# Learned estimates of DFT results

When HgNa2O2 in I4/mmm, tetragonal is calculated with ML-r2SCAN, the electronic permittivity by r2SCAN is 3.37.

We ran ML-r2SCAN on Al3Fe4Rh in P4/mmm, tetragonal and found that its bulk modulus is 149 GPa.

We ran ML-r2SCAN+rVV10 with HSE06 band edges on Hg vacancy in HgGa4As4S in R3m (remark: further charges may be stable) and found that its transition level above valence band (0/-1) is 0.01 eV.

We ran ML-r2SCAN on Ta3Y on amorphous SiO2 (remark: a learned potential made the glass) and found that its unrelaxed work of separation is 2.75 J/m².